Surrogate-model predictions

1. orthorhombic HfSi(110)/hexagonal ZrTe(10-10) junction: ML-estimated r2SCAN+rVV10 work of separation 0.98 J/m²
2. cubic AuZn(111)/cubic BaO(100) junction: ML-estimated r2SCAN+rVV10 (remark: this method failed a lab check: work of separation) work of separation 1.13 J/m²
3. hexagonal Pt2B(0001)/cubic Rh(111) junction: ML-estimated r2SCAN+rVV10 work of separation 4.24 J/m²
4. hexagonal WN(0001)/monoclinic Pd5B2(100) junction: ML-estimated r2SCAN+rVV10 work of separation 4.78 J/m²
5. P6222 TaGe2(10-10) on Fm-3m ZrN(100): ML-estimated r2SCAN+rVV10 work of separation 2.54 J/m²
6. tetragonal PdHg(110)/hexagonal AuSn(10-10) junction: ML-estimated r2SCAN+rVV10 work of separation 1.5 J/m²
7. rhombohedral MoB2(10-11)/cubic NiAl(111) junction: ML-estimated r2SCAN+rVV10 work of separation 4.44 J/m²
8. tetragonal Ta2Ni(101)/orthorhombic BaH2(100) junction: ML-estimated r2SCAN+rVV10 (remark: this method failed a lab check: work of separation) work of separation 1.94 J/m²
9. tetragonal MnPt(001)/orthorhombic SrSn(111) junction: ML-estimated r2SCAN+rVV10 work of separation 2.14 J/m²
10. LiF(001) (rock salt structure) with a Tl(0001) overlayer: ML-estimated r2SCAN+rVV10 (remark: this method failed a lab check: a work of adhesion's change between two substrates) work of separation 0.29 J/m²
11. monoclinic HfSe3(101)/cubic Mg2Ge(111) junction: ML-estimated r2SCAN+rVV10 work of separation 0.89 J/m²
12. P-4m2 HgCdTe2(100) [zincblende (110)] on R-3m KPrO2(0001): ML-estimated r2SCAN+rVV10 work of separation 0.45 J/m²
13. cubic GeTe(111)/rhombohedral MgPdF6(0001) junction: ML-estimated r2SCAN+rVV10 work of separation 2.08 J/m²
14. tetragonal FeNi(101)/cubic BN(100) junction: ML-estimated r2SCAN+rVV10 (remark: this method failed a lab check: work of separation) work of separation 3.56 J/m²
15. cubic MgPd(111)/orthorhombic IrGe(001) junction: ML-estimated r2SCAN+rVV10 work of separation 2.7 J/m²
16. tetragonal IrO2(101)/cubic Mo(100) junction: ML-estimated r2SCAN+rVV10 work of separation 4.59 J/m²
17. Cmc21 BaZnF4(010) on Pbcn Rh2S3(001): ML-estimated r2SCAN+rVV10 work of separation 0.35 J/m²
18. hexagonal Nb2GaC(10-10)/hexagonal YbSi2(11-21) junction: ML-estimated r2SCAN+rVV10 work of separation 1.9 J/m²
19. P63/mmc WB2(0001) on Cmcm SrSn(010): ML-estimated r2SCAN+rVV10 work of separation 1.86 J/m²
20. cubic YbHg(110)/orthorhombic RuB2(100) junction: ML-estimated r2SCAN+rVV10 work of separation 2.66 J/m²
21. hexagonal Ta3AlC2(0001)/rhombohedral AgScO2(0001) junction: ML-estimated r2SCAN+rVV10 (remark: this method failed a lab check: work of separation) work of separation 2.53 J/m²
22. C2/m Pt3Si(110) on Im-3m Fe(110): ML-estimated r2SCAN+rVV10 work of separation 4.41 J/m²
23. cubic ScNi2(111)/hexagonal Mg(0001) junction: ML-estimated r2SCAN+rVV10 work of separation 2.71 J/m²
24. I41/amd WB(001) on F-43m SiC(100): ML-estimated r2SCAN+rVV10 (remark: this method failed a lab check: work of separation) work of separation 5.54 J/m²
25. tetragonal ThOTe(001)/cubic ThNiSn(100) junction: ML-estimated r2SCAN+rVV10 work of separation 0.94 J/m²
26. Ti-terminated Ti5Si3(0001) (Mn5Si3 structure) with a Zn(0001) overlayer: ML-estimated r2SCAN+rVV10 (remark: this method has passed no lab check, and failed one on pairs that react) work of separation 3.01 J/m²
27. cubic NdSe(100)/cubic Al(100) junction: ML-estimated r2SCAN+rVV10 work of separation 1.32 J/m²
28. trigonal CaCd2As2(0001)/cubic Li3Sb(111) junction: ML-estimated r2SCAN+rVV10 work of separation 1.18 J/m²
29. monoclinic Co2Al9(001)/tetragonal Dy2O2Te(101) junction: ML-estimated r2SCAN+rVV10 (remark: this method failed a lab check: work of separation) work of separation 1.48 J/m²
30. orthorhombic Bi2SiO5(110)/tetragonal BiOI(001) junction: ML-estimated r2SCAN+rVV10 work of separation 0.23 J/m²
31. cubic TiN(100)/orthorhombic Ag3PS4(100) junction: ML-estimated r2SCAN+rVV10 (remark: this method failed a lab check: work of separation) work of separation 0.89 J/m²
32. cubic ScSb(100)/tetragonal LaOCl(001) junction: ML-estimated r2SCAN+rVV10 (remark: this method failed a lab check: work of separation) work of separation 0.82 J/m²